formula & method & remark & electron Schottky barrier [eV] \\
\hline
AlN(0001)A [P6₃mc] covered by Zr₃O(0001) [R3̄c] & ML-r2SCAN+rVV10 with HSE06 band edges & this method failed a lab check & 2.7 \\
MgAl₂O₄(100) [Fd3̄m] covered by MnGa(001) [P4/mmm] & ML-r2SCAN+rVV10 with HSE06 band edges & this method failed a lab check & 2.9 \\